Estimated by a model fitted to DFT

With ML-estimated r2SCAN+rVV10, we obtain for a film of C15 ZrW2 (110) on orthorhombic Y3Ge5 (010) a work of separation of 3.41 J/m².
With ML-estimated r2SCAN+rVV10, we obtain for I4/mmm In(101) on I-42d CuGaSe2(101) (remark: this method failed a lab check: work of separation) a work of separation of 0.73 J/m².